Estimates, from a fitted model

Columns: ML-estimated formation enthalpy [eV/atom]; ML-estimated Debye temperature [kelvin]; ML-estimated fusion temperature [K]; ML-estimated nanoindentation hardness [GPa]
ScTlBr6 = -1.3 126 662 0.73
SmHg = -0.60 170 1466 1.0
Dy3Al5S12 = -1.7 371 1486 4.3
TlCrTe2 = -0.38 160 1106 1.4
Si3PtSe3S4 = -0.63 198 979 2.2
Cu6Ge0.3Sn4.7 = -0.06 273 834 4.6
Cd3Mo2F18 = -2.5 257 697 1.9
Fe3As2 (No. 83) = -0.18 319 1235 5.0